Estimates, from a fitted model

Columns: ML-estimated Debye temperature [K]; ML-estimated modulus of compression [GPa]; ML-estimated atomic volume [Å³ per atom]; ML-estimated formation energy [eV/at.]; ML-estimated total thermal conductivity [W/(m K)]
NbRuGa (Ima2) 355 220 15.30 -0.42 7.2
V0.76Nb0.24 329 170 14.89 -0.07 16
Au0.08Pd0.92Te2 207 63 24.1 -0.29 16
Y9Zr4I8O 194 40 29.5 -1.25 1.1
YSbRh 274 110 20.8 -1.05 10
V0.07Pt0.93 239 270 15.02 -0.05 31
SrCo2Sn9 227 66 23.6 -0.23 11
Pb1.9PdBi0.1 156 74 23.3 -0.26 15
La6MgSb15 215 54 29.4 -0.84 6.4
YPd2B2N 375 190 12.35 -0.79 13
CeRu2Sb2 246 90 20.7 -0.66 8
HoB2Hf2 353 130 16.16 -0.65 26
EuO2 386 170 13.14 -2.91 5.4
Ag9Y2O6 223 90 15.40 -1.17 3.0
Co3P4 564 170 12.69 -0.48 8
BaNiIn2 200 44 25.4 -0.42 16
Ag(NiS)2 267 90 15.21 -0.34 13
LiAsPt2PbSe5 177 44 22.4 -0.51 1.0
K5LuW2O8 273 52 17.43 -2.31 1.8
K2Ti2Sb2O 194 40 24.3 -1.23 1.8
Fe0.03P0.97 386 34 19.93 -0.07 11
Eu2Ge2As3 230 47 25.0 -0.81 1.8
Ce2Re2.82O0.18Si5 318 160 17.40 -0.69 3.3
I4Mo5 162 33 25.6 -0.22 1.7